Estimated by a model fitted to DFT

corundum (Al2O3), Ba_Al-O_i pair
functional: ML-estimated HSE06
energy gain upon Ba_Al(+1) + O_i(+1) → Ba_Al–O_i(+2): 1.08 eV

crystalline InGaZnO4, with Ga and Zn ordered in rows, complex of one Ti atom in place of a host In atom and one F atom in an interstitial position at nearest-neighbour separation
functional: ML-estimated HSE06
Fermi-level-dependent binding energy at the conduction band's bottom: 0.53 eV